Machine-learning estimates, not calculations

With estimated HSE06, we obtain for vacancy-mediated Sr diffusion on the C sublattice in hexagonal SiC in P6_3mc, No. 186 (4H, q = 0) a migration barrier of 5.02 eV.